| Crystal | Space group | Method | Heat of formation [eV atom⁻¹] |
|---|---|---|---|
| Pa2NiC2 | I4/mmm, #139 | ML-DFT-r2SCAN | -0.5 |
| Ba6AuAs | P-42m, #111 | ML-DFT-r2SCAN | -0.6 |
| PtSiS2ICl | P-1, #2 | ML-rev-vdW-DF2 | -0.6 |
| Ca7Bi4Al4O7 | P-1, #2 | ML-DFT-r2SCAN | -2.3 |
| Mg4ScGePtRh3Au | R-3m, #166 | ML-DFT-r2SCAN | -0.7 |
| Ti6Mn3Ge3Bi3O25 | P-6m2 | ML-DFT-r2SCAN | -2.4 |
| Sr3WN4 | C2/c, #15 | ML-r2SCANh | -1.1 |
| Ni6GeCuB | P-6, #174 | ML-DFT-r2SCAN | -0.2 |
| AuAlSe2 | Ibam, #72 | ML-r2SCAN+rVV10 | -0.6 |
| Zr3ZnAs6Pd2Au3 | Pmma | ML-DFT-r2SCAN | -0.6 |
| Ba3Sr3Ga8 | Cm | ML-DFT-r2SCAN | -0.5 |
| Ni3Cu | I4/mmm, #139 | ML-DFT-r2SCAN | 0.0 |
| Cd2HfO4 | Cm, #8 | ML-DFT-r2SCAN | -2.3 |
| SbMnO3 | Cc, #9 | ML-r2SCAN+U | -1.7 |
| Ca2Th6HgN9F3 | P213 | ML-r2SCAN+rVV10 | -2.2 |
| La4N2I | P2/m | ML-r2SCAN+rVV10 | -1.3 |